Note: every value here is a machine-learned estimate of the named method's result; none was calculated or measured. Some random noise has been added.

Method: ML-estimated r2SCAN; property: dopant segregation energy; structure: a substitutional Al atom at the buried interface of WGe2 (MoSi2 type)-covered Si(110) (remark: an idealized interface); value: -1.23 eV.
ML-estimated r2SCAN relaxed interfacial work of separation for Ti-ended 211 MAX-type Ti2AlN(0001) coated with Ir(111), with 0.78 ML of H at the boundary (remark: not checked against measurements): 2.4 J/m2.
As for the 1NN complex of an interstitial N atom with Li at a site normally held by Ti in anatase TiO2 (remark: all defects neutral), the pair binding energy with ML-estimated HSE06 comes out at 2.25 eV.
Applied to the Ta(110)/rock salt-type TiN(110) interface with O at a dose of 4.5e14 cm^-2 (remark: not checked against measurements), ML-estimated r2SCAN gives the work of separation (relaxed separated slabs minus the joined interface, per unit area, with the impurity on its preferred side) as about 2.88 J/m².
The value we adopt for the ML-estimated r2SCAN relaxed work of separation of the Co(0001)-on-rock salt-type TaN(110) interface carrying 2.8e14 atoms/cm² of Mg (remark: not checked against measurements) is about 3.4 J/m2.
Density functional theory with ML-estimated r2SCAN puts the work of separation after relaxation for Pb(111) on V-ended V2AlC(0001) (211 MAX structure) with F at 1.11 monolayer coverage where the two meet (remark: not checked against measurements) at about 0.2 J/m².
Checked the ML-estimated HSE06 neutral binding energy (referenced to the two isolated neutral defects, positive if pairing is favoured) for a single Co interstitial paired with the H-on-Ge substitution at nearest-neighbour distance in SiGe, ordered as zinc blende (the real alloy is random) and got 3.6 eV.
In the ML-estimated r2SCAN description of Zr at an interstitial site where Pt2Sn3 meets Si(110) (remark: an idealized interface), the best-site segregation energy is -2.7 eV.
